# Output of a DFT surrogate for possibly hypothetical materials (not first-principles results)

Na₃Th₄AgGe₂Te₆S₈ (P2₁) / ML-r2SCAN+rVV10 / m_h* 1.00 m0
CdInBr₂F (P2₁/m) / ML-r2SCAN+rVV10 / m_h* 1.55 m0
Ba₂La₃U₂InO₁₃ (I4/m) / ML-r2SCAN+U / m_h* 10.5 m0
BaPt₂SeS₇ (P1̄) / ML-r2SCAN+rVV10 / m_h* 1.61 m0
CuKZrSe₃ (P2₁/m) / ML-DFT (r2SCAN) / m_h* 0.84 m0
NaLiPbCl₄ (Imma) / ML-r2SCAN+rVV10 / m_h* 1.57 m0
ordered Ba₀.₅Ca₀.₅UC₂ (C2) / ML-DFT (r2SCAN) / m_h* 1.63 m0
Cs₂HfI₅Cl (I4mm) / ML-r2SCAN+rVV10 / m_h* 0.93 m0
K₂LaAcO₄ (P2/m) / an ML model of a calculation of effective masses (r2SCAN on HSE06's structure, without spin-orbit coupling) / direction-averaged hole mass 2.12 m0
RbCO₃ (C2/c) / ML-DFT (r2SCAN) / m_h* 17.6 m0
RbNa₂Cr₂MoO₆F₆ (P1) / ML-r2SCAN+U / m_h* 12.1 m0
LaNb₁₂In₃O₂₄ (P2/c) / ML-DFT (r2SCAN) / m_h* 2.92 m0